Neural-network predictions for materials that may not exist:

With ML-r²SCAN+rVV10 with HSE06 band edges, we obtain for BiNbO4(100) [Pnna]/Si3N4(10-10) [P31c], lattice match 2 a valence-band offset (BiNbO4 minus Si3N4) of -1.40 eV.

With ML-r²SCAN with HSE06's shift, we obtain for melt-quenched amorphous TiO2-HfO2-Al2O3 (39.2 mol% HfO2 and 5.8 mol% Al2O3, balance TiO2) (remark: a learned potential made the glass; this method failed a lab check) an estimated Eg (Tauc) of 4.18 eV.